Mg3GeSb4(BF4)4F18 (P1); ML-r2SCAN meta-GGA; optical permittivity ε_opt: 2.2
non-crystalline silicon aluminum oxynitride (Al/(Si+Al) = 0.3, N/(N+O) = 0.25); ML-r²SCAN+rVV10 (remark: a learned potential made the glass); tensile modulus: 125 GPa
Mg4Pt4GeSb3 (P-43m); ML-r²SCAN+rVV10; plasma frequency: 5.5 eV
non-crystalline Al0.33Te0.32Zr0.21Hf0.14O1.83; ML-r²SCAN+rVV10 (remark: a learned potential made the glass); tensile modulus: 93 GPa